Surrogate-model predictions

Within ML-estimated r2SCAN meta-GGA, diffusion of the In_Nb-V_Nb complex in bcc Nb is found to have a migration barrier of 1.04 eV.
N migration by the interstitial mechanism in LaAlO3 [R-3c] (rhombohedral, charge -1) was studied in ML-estimated r2SCAN meta-GGA, where its migration barrier equals 1.41 eV.
A nitrogen interstitial next to substitutional aluminum in diamond (C) was studied in ML-predicted HSE06 hybrid DFT (remark: shallow levels aren't counted), where its trap depth Ec − Et (+1/0) equals 4.54 eV.
A zinc dopant on a germanium site next to a phosphorus dopant on a germanium site in hexagonal GeO2 was studied in ML-predicted HSE06 hybrid DFT, where its pair binding energy for P_Ge^• + Zn_Ge′′ ⇌ (P_Ge-Zn_Ge)′ (energy cost of separating the pair) equals 1.82 eV.
Cu on Si's site next to interstitial Na in Si2N2O [Cmc21] was studied in estimated HSE06 hybrid DFT, where its pair binding energy for neutral defects (energy cost of separating the pair) equals 6.11 eV.
Within ML-HSE06 hybrid DFT, a copper interstitial next to a beryllium interstitial in alpha-quartz SiO2 [P3221, #154] (remark: shallow levels aren't counted) is found to have a trap level Et − Ev (+3/+1) of 3.08 eV.
A native nitrogen interstitial next to a niobium dopant on a gallium site in hexagonal GaN was studied in ML-HSE06 hybrid DFT (remark: shallow levels aren't counted), where its trap level Et − Ev (+1/0) equals 2.52 eV.
A tin dopant on a zirconium site next to a sulfur dopant on an oxygen site in monoclinic ZrO2 was studied in ML-estimated HSE06 hybrid DFT, where its pair binding energy for S_O^•• + Sn_Zr^× ⇌ (S_O-Sn_Zr)^•• (energy cost of separating the pair) equals 0.43 eV.
Within ML-estimated HSE06 hybrid DFT, Al on O's site next to a vacancy of Al in theta-Al2O3 [C2/m] is found to have a pair binding energy for Al_O^••• + V_Al′ ⇌ (Al_O-V_Al)^•• (energy cost of separating the pair) of 7.72 eV.
Within ML-estimated HSE06 hybrid DFT, a nickel dopant on a silicon site next to a hafnium dopant on a silicon site in ZrSiO4 [I41/amd, #141] (remark: shallow levels aren't counted) is found to have a trap level Et − Ev (+2/+1) of 0.25 eV.
Within ML-HSE06 hybrid DFT, a tantalum dopant on a zinc site next to a gallium dopant on a zinc site in zincite (ZnO) is found to have a pair binding energy for Fermi energy at the valence band edge (energy cost of separating the pair) of -1.26 eV.
Interstitial F next to interstitial vanadium (V, which isn't a vacancy) in diamond cubic Si [Fd-3m] was studied in estimated HSE06 hybrid DFT (remark: shallow levels aren't counted), where its trap level Et − Ev (+2/+1) equals 0.05 eV.
Within surrogate HSE06 hybrid DFT, a hydrogen interstitial next to an indium dopant on a carbon site in 4H-SiC (remark: shallow levels aren't counted) is found to have a trap level Et − Ev (0/-2) of 2.74 eV.
A phosphorus dopant on an oxygen site next to an aluminum dopant on a magnesium site in B1 MgO was studied in ML-estimated HSE06 hybrid DFT, where its pair binding energy for neutral defects (energy cost of separating the pair) equals 4.68 eV.
Within ML-estimated r2SCAN meta-GGA, Pt migration by the interstitial mechanism in InP [F-43m] (zinc-blende, charge +2) is found to have a migration barrier of 1.05 eV.
Within surrogate HSE06 hybrid DFT, a carbon interstitial next to a lutetium dopant on a hafnium site in monoclinic HfO2 is found to have a pair binding energy for neutral defects (energy cost of separating the pair) of 3.17 eV.
Within estimated HSE06 hybrid DFT, Li on In's site next to interstitial Cl in bixbyite In2O3 [Ia-3] (remark: shallow levels aren't counted) is found to have a trap level Et − Ev (+1/0) of 0.77 eV.
Within ML-predicted HSE06 hybrid DFT, Ca on Si's site next to Te on N's site in beta-Si3N4 [P63/m] (remark: shallow levels aren't counted) is found to have a trap depth Ec − Et (+3/+1) of 5.07 eV.
Within surrogate r2SCAN meta-GGA, diffusion of the Co_Si-V_Si complex in C54 TiSi2 is found to have a migration barrier of 1.21 eV.
A titanium dopant on a gallium site next to a potassium dopant on a gallium site in beta-Ga2O3 was studied in surrogate HSE06 hybrid DFT, where its pair binding energy for neutral defects (energy cost of separating the pair) equals 2.96 eV.
Within ML-predicted HSE06 hybrid DFT, a lithium dopant on a zinc site next to a copper dopant on a zinc site in cubic ZnSe is found to have a pair binding energy for Cu_Zn^× + Li_Zn′ ⇌ (Cu_Zn-Li_Zn)′ (energy cost of separating the pair) of 0.12 eV.
A vanadium interstitial next to a fluorine dopant on an oxygen site in cassiterite (SnO2) was studied in ML-HSE06 hybrid DFT, where its pair binding energy for Fermi energy at the valence band edge (energy cost of separating the pair) equals -1 eV.
A titanium dopant on a boron site next to a sulfur dopant on a nitrogen site in c-BN was studied in ML-estimated HSE06 hybrid DFT (remark: shallow levels aren't counted), where its trap level Et − Ev (+2/+1) equals 2.56 eV.
A silicon dopant on a cadmium site next to a bromine dopant on a tellurium site in zinc blende CdTe was studied in ML-HSE06 hybrid DFT, where its pair binding energy for neutral defects (energy cost of separating the pair) equals 0.6 eV.
Within surrogate HSE06 hybrid DFT, a copper interstitial next to a zirconium dopant on a silicon site in zircon-type HfSiO4 is found to have a pair binding energy for Fermi energy at the valence band edge (energy cost of separating the pair) of 0.22 eV.
A hydrogen interstitial next to a chromium interstitial in 2H-WSe2 was studied in ML-predicted HSE06 hybrid DFT, where its pair binding energy for neutral defects (energy cost of separating the pair) equals 0.82 eV.
Tantalum hopping between interstitial positions in ordered crystalline InGaZnO4 (+3 charge state) was studied in surrogate r2SCAN meta-GGA, where its migration barrier equals 1.17 eV.
Within ML-estimated HSE06 hybrid DFT, a nitrogen interstitial next to an aluminum dopant on a cerium site in fluorite CeO2 (remark: shallow levels aren't counted) is found to have a trap level Et − Ev (+4/+2) of 1.04 eV.
Cd on In's site next to Hf on In's site in CuAu-I ordered InGaAs2 [P-4m2] (an ordered alloy) was studied in ML-HSE06 hybrid DFT, where its pair binding energy for neutral defects (energy cost of separating the pair) equals 0.91 eV.
A tin dopant on a germanium site next to a sulfur dopant on a germanium site in zinc blende SiGe (ordered mixed crystal) was studied in ML-estimated HSE06 hybrid DFT, where its pair binding energy for S_Ge^× + Sn_Ge^× ⇌ (S_Ge-Sn_Ge)^× (energy cost of separating the pair) equals 0.19 eV.
Within ML-predicted HSE06 hybrid DFT, an iron interstitial next to a cadmium dopant on a strontium site in antiferrodistortive SrTiO3 is found to have a pair binding energy for Cd_Sr^× + Fe_i^••• + h⁺ ⇌ (Cd_Sr-Fe_i)^•••• (energy cost of separating the pair) of 0.52 eV.
Within estimated HSE06 hybrid DFT, diffusion of the I_Ge-V_Ge complex in diamond-cubic Ge (+2 charge state) is found to have a migration barrier of 1.55 eV.